Surrogate-model predictions

formula, space group, case, method, remark, result
alpha-quartz GeO2, -, F on O's site next to S on O's site, ML-HSE06, -, pair binding energy (F_O(+1) + S_O(+2) → F_O–S_O(+3)) -0.71 eV
θ-Al2O3, C2/m, first-neighbour pair formed by the O monovacancy and B occupying one Al site, ML-estimated HSE06, shallow levels aren't counted, ε(+2/0) measured down from the conduction band edge 2.74 eV
wurtzite AlN, P63mc, nearest-neighbor pair of substitutional Y on the Al sublattice and Sr at an Al site, ML-predicted HSE06, -, binding energy (positive if they attract) (between neutral defects) 0.05 eV
tetragonal SrTiO3, I4/mcm, Na_Sr-Cr_i complex, ML-HSE06, -, fixed-charge binding energy (q = -1) 0.13 eV
cuprite (Cu2O), -, W_Cu substitution beside substitutional Mg on the Cu sublattice, ML-estimated HSE06, -, complex binding energy for total charge +1 0.29 eV
HfO2, -, "As_O–V_O complex, q = -1, polar orthorhombic", ML-r2SCAN, -, long-range migration barrier 3.09 eV
bulk 2H-WS2, -, Mg-on-W substitution with one Ni atom in an interstitial position as its nearest neighbour, surrogate HSE06, -, binding energy (attraction positive) for Mg_W(-2) + Ni_i(+1) → Mg_W–Ni_i(-1) 1.4 eV
diamond cubic Si, Fd-3m, nearest-neighbor pair of Pd substituting for Si and B in place of one Si atom, ML-estimated HSE06, -, binding energy for B_Si(-1) + Pd_Si(0) → B_Si–Pd_Si(-1) 0.1 eV
rutile TiO2, -, "Ta substituting for Ti next to an extra, interstitial K atom", surrogate HSE06, -, binding energy of the complex formed via Ta_Ti(0) + K_i(+1) → Ta_Ti–K_i(+1) -0.02 eV
sinoite (Si2N2O), -, nearest-neighbor pair of interstitial Li and La replacing a Si atom, ML-HSE06, -, "complex binding energy, La_Si(0) + Li_i(+1) → La_Si–Li_i(+1) 0.76 eV"
A-type La2O3, -, extra C atom between lattice sites immediately neighbouring the Y-on-La substitution, ML-HSE06, -, "complex binding energy, Y_La(0) + C_i(0) → Y_La–C_i(0) 0.38 eV"
4H-SiC, P63mc, S atom occupying a C site beside S on the C site, ML-HSE06, shallow levels aren't counted, location of ε(+2/+1) above the valence band edge 2.72 eV
zinc-blende GaAs, -, Mg_Ga-P_As pair, ML-predicted HSE06, -, binding energy for E_F pinned at the conduction band's bottom 0.19 eV
zinc-blende ZnTe, -, La_Zn-Si_Zn complex, surrogate HSE06, -, pair binding energy for a Fermi level at the conduction band's bottom 0.85 eV
c-BAs, -, nearest-neighbor pair of a Cr atom at an interstitial site and a La atom occupying a B site, ML-estimated HSE06, -, binding energy of the neutral pair 0.37 eV
fluorite CaF2, -, W_Ca-Y_Ca pair, surrogate HSE06, -, binding energy (positive if they attract) (W_Ca(+2) + Y_Ca(+1) → W_Ca–Y_Ca(+3)) -0.58 eV